Estimated by a model fitted to DFT

BN (space group F-43m), Sr_B substitutional defect paired with S occupying one N site at nearest-neighbour distance
functional: ML-HSE06
pair binding energy (S_N(+1) + Sr_B(0) → S_N–Sr_B(+1)): 0.53 eV

silicon, interstitial C atom in the first coordination shell of an extra Ni atom between lattice sites
functional: ML-predicted HSE06
binding energy for E_F pinned at mid-gap: 0.88 eV

monoclinic ZrO2, Ge_Zr-Cu_i pair
functional: ML-estimated HSE06
binding energy (positive if they attract) (between neutral defects): 1.64 eV

SiC, Mn interstitial with charge 0, 4H
functional: ML-r2SCAN
migration energy: 2.51 eV